| crystal | symmetry | theory | reflectivity for light of wavelength 450 nm [%] |
|---|---|---|---|
| Al4Bi3As | R3m | ML-r2SCAN+rVV10 | 40.0 |
| SrPdAuIn2 | P4/nmm | ML-r2SCAN meta-GGA | 60.2 |
| LaY2CBi | P4/mmm | ML-r2SCAN meta-GGA | 34.1 |
| Hf22Sc15BS3N36 | R3 | ML-r2SCAN meta-GGA | 17.5 |